These calculated values have been blurred a little, so none is exact.

Density functional theory with approximate HSE06 puts the binding energy of the complex for neutral defects (isolated defects minus complex) for P on S's site next to a vacancy of Mo in 2H-MoS2 (P63/mmc) (remark: P_S–v_Mo(0) can rearrange into a lower defect; P_S–v_Mo can rearrange into a lower defect) at 1.74 eV.
Our approximate r2SCAN+rVV10 with HSE06 band edges estimate of the conduction band offset ΔEc (positive if lower in Sb2Te2Se) for PbO on Sb2Te2Se is 2.3 eV.
Note on a gallium monovacancy paired with a beryllium atom occupying a gallium lattice site in monoclinic gallium oxide (remark: Be_Ga–v_Ga(0) can rearrange into a lower defect; Be_Ga–v_Ga can rearrange into a lower defect; v_Ga can rearrange into a lower defect): binding energy of the complex for neutral defects (isolated defects minus complex) with approximate HSE06 is about 0.50 eV.
We report the approximate r2SCAN with hybrid band edges valence band offset (barrier for holes) for Sc2Zr2O7 on a GaN substrate (remark: a learned potential made the glass) as 0.6 eV.
In this work, the migration barrier for 3D percolation for P_i diffusion in GaAs (gallium arsenide) (F-43m, zinc-blende, -1 charge state) at the approximate r2SCAN level is 1.4 eV.
The short answer is that the approximate r2SCAN+rVV10 W_sep for Al(111) on Mo-ended Mo3Si(110) (A15 structure) (remark: this method failed its lab check) is 4.4 J m⁻².
Next is Al migration by the vacancy mechanism in CaF2 (Fm-3m, fluorite-type, on Ca's site, paired with a vacancy of Ca, charge -1), where approximate HSE06 puts the migration barrier for 3D percolation at about 1.74 eV.
Evaluating the binding energy of the complex for C_Si^1+ + O_i^1+ → (C_Si–O_i)^2+ (isolated defects minus complex) for the oxygen interstitial paired with a carbon atom occupying a silicon lattice site in β-silicon nitride (remark: C_Si–O_i(+2) can rearrange into a lower defect; C_Si–O_i can rearrange into a lower defect; the host may rearrange around C_Si–O_i(+2)) with approximate PBE0 gives 1.41 eV.
With approximate r2SCAN with HSE06 band edges, the p-type Schottky barrier for a MgEr contact to InAlP2(110) (remark: this method failed its lab check; 4f levels left out) is about 1.02 eV.
If you need the max. ETS over solute jumps for Ca migration by the vacancy mechanism in La2O3 (P-3m1, hexagonal, on La's site, paired with a vacancy of La, charge -4) (remark: The guest and the vacancy have formal charges of one sign, so they may repel, and be kept together only by the definition), approximate r2SCAN gives about 1.56 eV.
The approximate r2SCAN result for the charge-state transition level (2+/1+) referenced to the VBM of a titanium atom occupying an aluminum lattice site paired with a lanthanum atom occupying an aluminum lattice site in alpha-alumina (R-3c) is -0.17 eV.
